Crystal; Space group; System; Functional; Close anti-site pair energy [eV]
Bi5O7(NO3); P2_1/c; Bi/O site exchange, charge: 0; ML-r²SCAN; 4.88